Crystal	Symmetry	Case	Theory	Remark	Result
Zr60W8Ta6B26 glass (at.%)	-	-	ML-DFT-r2SCAN	a learned potential made the glass; the modulus is about 15% above a fully relaxed glass's	modulus of elasticity in tension 112 GPa
tetragonal Pd5Ir3Cu5Mg4La3	P4/mmm, tetragonal	-	ML-DFT-r2SCAN	-	estimated energy band gap 0.00 eV
orthorhombic Nb3B4(011)/triclinic Ca2V2O7(001) stack	-	-	ML-r²SCAN+rVV10 with HSE06 band edges	this method failed a lab check	n-type Schottky barrier height 0.60 eV
rhombohedral SrZnS2O8	R-3, rhombohedral	zinc–strontium anti-site defect pair, charge: 0	ML-DFT-r2SCAN	-	site-exchange energy for two neighboring atoms 2.76 eV
amorphous Fe70N12Hf10Si8	-	-	ML-DFT-r2SCAN	a learned potential made the glass	ΔE_form -0.12 eV per atom
orthorhombic barium lanthanum sulfide (Ba5LaS6)	Cmmm, orthorhombic	-	ML-r²SCAN+rVV10	-	plasma frequency ω_p 2.46 eV
Sr0.5Pb0.5Hf0.25Ge0.75O3/YAl0.75In0.25O3 on Sr0.5Pb0.5Hf0.25Ge0.75O3(001)	-	-	an ML model of a dielectric-dependent hybrid + SOC	this method failed a lab check	conduction-band offset (second layer minus the first layer) 2.49 eV
monoclinic BeNa2Ge2S6	C2/m, monoclinic	-	ML-DFT-r2SCAN	-	estimated energy band gap 2.39 eV
tetragonal silver manganese scandium telluride (AgMn2ScTe4)	I-42m, tetragonal	-	ML-r²SCAN+rVV10	-	effective mass of holes 1.84 m_0
V on β-Ga2O3(100)	-	-	ML-r²SCAN with HSE06 band edges	this method failed a lab check	n-type Schottky barrier height 0.10 eV
rhombohedral Hf2Mn3Co intermetallic	R-3m, rhombohedral	cobalt–manganese anti-site defect pair, charge: 0	ML-DFT-r2SCAN	-	site-exchange energy for two neighboring atoms 0.05 eV
orthorhombic rubidium strontium vanadium fluoride (RbSrVF6)	Imma, orthorhombic	(001) facet, from the bulk band edges	ML-r²SCAN+U	-	ionisation energy 4.42 eV
ZnS/GaAsP (P content 87.5%) heterojunction, strained to GaAs0.3125P0.6875 (001)	-	-	ML-HSE06 + SOC	this method failed a lab check	conduction-band offset (second layer minus the first layer) 0.04 eV
orthorhombic nickel tin oxide (Ni7SnO8)	Cmcm, orthorhombic	-	ML-DFT-r2SCAN	-	effective mass of electrons 1.08 m_0
hexagonal lithium gold carbide (LiAuC2)	P-6m2, hexagonal	-	ML-DFT-HSE06	-	estimated energy band gap 1.88 eV
monoclinic Cd3Zr2Ca12P2O24	C2/m, monoclinic	(401) facet	ML-DFT-r2SCAN	-	γ_surf 0.93 J m-2